Estimates, from a fitted model

# ML-estimated elastic stiffness constant C44 [gigapascals]; ML-estimated formation enthalpy [eV/atom]; ML-estimated bulk modulus [GPa]; ML-estimated highest optical phonon frequency [wavenumbers]; ML-estimated Debye temperature θ_D [K]
PbTi₂BaS₆ | 26.6 -1.48 47 410 257
Sb7W3 | 68 0.06 120 230 269
Cs2CdBiCl6 | 9.1 -1.63 27 280 168
PbCuC₂O₆ | 24.1 -1.35 59 1700 321
ordered K₀.₅Cs₀.₅Cl | 5.3 -2.28 17 140 176
HoMn2Si2C | 82 -0.52 140 630 470
Hf₀.₉₂S₀.₀₃Se₀.₉₇ | 104 -1.32 130 240 303
Ag₅Tl₄I₉ | 7.2 -0.47 18 130 100
MgSiAg3F9 | 18.0 -2.55 61 750 287
Rb₂SeBr₆ | 9.4 -1.03 16 220 138
CNF | 1.73 -0.33 5.9 2400 185
PbNd₃Br₉Cl₂ | 12.7 -2.03 28 210 154
FeGa₂.₈Al₀.₂ | 79 -0.21 100 360 400
LaTe6 | 7.8 -0.62 29 170 153